Surrogate-model predictions

surrogate r2SCAN run on GaAs, Te(i)(0), zinc-blende finished: migration enthalpy = 0.92 eV
ML-predicted HSE06 run on rock-salt MgO, interstitial Sc atom in charge state +3 finished: long-range migration barrier = 2.39 eV
surrogate HSE06 run on monoclinic HfO2, Ti_Hf substitution paired with a K_i interstitial finished: energy gain upon Ti_Hf(-2) + K_i(+1) → Ti_Hf–K_i(-1) = 1.14 eV
estimated r2SCAN run on SnO2 (P42/mnm), Y_Sn–V_Sn pair carrying total charge -5, rutile finished: migration enthalpy = 2.76 eV